Crystal; Space group; Case; Theory; Remark; Result
Re2BrCl7; P21/c; -; ML-r2SCAN+rVV10; -; hole mass 13.7 m_0
R-3m Al4C3(0001) on P42/mnm MgF2(110); -; -; ML-r2SCAN+rVV10 with HSE06 band edges; -; barrier height for holes going from Al4C3 to MgF2 6.60 eV
monoclinic Mg2(CH2O2N)(ScO3); P2_1, no. 4; (10-1) facet; ML-r2SCAN+rVV10; -; γ_surf 0.82 J m-2
C15H11NO4; P-1; (10-3) surface, from the bulk band edges; ML-DFT (r2SCAN); -; IP 5.66 eV
hexagonal BaFePd4; P-6m2, no. 187; -; ML-DFT (r2SCAN); -; bare plasma frequency ωpl 3.22 eV
monoclinic CuZnAlTe3; Cm, no. 8; Al-on-Cu antisite defect (Al(Cu)), growth conditions most conducive to defect formation; ML-r2SCAN+rVV10 with HSE06 band edges; further charges may be stable; midgap formation energy 1.96 eV
trigonal Sc6Mg2Al; P-3m1, no. 164; (10-11) facet; ML-DFT (r2SCAN); -; γ_surf 1.26 J m-2
Ag3Ni in contact with a-ZrO2; -; -; ML-DFT (r2SCAN); "a learned potential made the glass; this method failed a lab check"; effective work function (EWF) 4.09 eV
amorphous P2O5/Ta2O5-doped SiO2 (19.6 mol% P2O5 and 3.1 mol% Ta2O5); -; -; ML-r2SCAN+rVV10; a learned potential made the glass; tensile modulus 61 GPa
Sr8Y5Mg4Ag6; R3; -; ML-DFT (r2SCAN); -; shear modulus G 12.3 GPa
orthorhombic CoIr3Si2; Pmc2_1, no. 26; (130) facet; ML-DFT (r2SCAN); -; O adsorption energy (r2SCAN) -0.19 eV
CuMnFeF7; P21/c; -; ML-r2SCAN+U; -; predicted bandgap 1.07 eV
tetragonal V6Zn8In3Rh7O38; P-4, no. 81; -; ML-DFT (r2SCAN); -; high-frequency dielectric constant ε∞ (r2SCAN) 7.13
amorphous Si0.67Y0.19Ta0.14O1.44N0.36; -; -; ML-DFT (r2SCAN); a learned potential made the glass; predicted band gap including tail states 3.14 eV
Sc3Mn3Ni4Ge3B6; Pnma; (011) surface; ML-DFT (r2SCAN); -; E_vac − EF 4.11 eV
trigonal MgMnCo3Ge; P3, no. 143; (0001) facet; ML-r2SCAN+rVV10; -; γ_surf 1.88 J m-2
interface between Pd(111) and Ti2N(111); -; -; ML-r2SCAN+rVV10; this method failed a lab check; W_sep 3.96 J m-2
Ba2La8Al2P2O3; I4/mmm; -; ML-r2SCAN+rVV10; -; shear modulus G 32.8 GPa
β-Al0.75In0.25GaO3–β-(Al0.375Ga0.625)2O3 heterointerface on β-AlIn0.5Ga0.5O3(−201); -; -; an ML model of a dielectric-dependent hybrid + spin-orbit coupling; this method failed a lab check; barrier height for electrons going from β-Al0.75In0.25GaO3 to β-Al0.75Ga1.25O3 0.01 eV
rhombohedral SiAs2Te4; R3m, no. 160; -; ML-hybrid DFT (HSE06); -; predicted bandgap 0.06 eV
tetragonal Mg5PtSn; P4/mmm, no. 123; -; ML-DFT (r2SCAN); -; bare plasma frequency ωpl 5.17 eV
tetragonal NaSrFeO2F2; P4/nmm, no. 129; -; ML-r2SCAN+U; -; K0 93 GPa
rhombohedral Zn; R-3m, no. 166; single tin impurity atom; ML-r2SCAN+rVV10; -; E_sol relative to the pure solute element 0.81 eV
interface between Ni3Sn4 and CdTe(001); -; -; ML-r2SCAN with HSE06 band edges; this method failed a lab check; barrier height ΦBn 0.41 eV